Surrogate-model predictions

1. CdTe (space group F-43m), P migration by the interstitial mechanism, zinc-blende, charge +1: ML-estimated r2SCAN kinetic barrier to long-range diffusion 0.58 eV
2. zinc-blende AlAs, N on As's site next to a vacancy of As: ML-predicted HSE06 stabilization energy of the pair in N_As(0) + v_As(+3) → N_As–v_As(+3) 0.18 eV
3. polar orthorhombic HfO2, 1NN complex of the W-on-Hf substitution with a single O vacancy: ML-HSE06 (remark: shallow levels aren't counted) energy of the +4/+3 transition above the valence band top 2.64 eV
4. monoclinic ZrO2 (space group P21/c), P-on-Zr substitution next to Sc on the Zr sublattice: ML-HSE06 neutral complex dissociation energy 4.15 eV